Estimated by a model fitted to DFT

## 4H-SiC [P63mc], P on Si's site next to a vacancy of Si
estimated HSE06 hybrid DFT results
remark: shallow levels aren't counted
transition level below conduction band (-1/-2): 0.82 eV

## hafnium dioxide (HfO₂) [Pca2₁], substitutional Li on the Hf site adjacent to substitutional Li on the Hf site
ML-HSE06 hybrid DFT results
binding energy (positive if they attract) (Fermi level at the conduction band's bottom): -1.23 eV